Machine-learning estimates, not calculations

Within ML-estimated r2SCAN+rVV10, orthorhombic LaRh(010) on a hexagonal NiSb(10-10) substrate is found to have an ideal work of separation (W_sep) of 2.1 J m-2.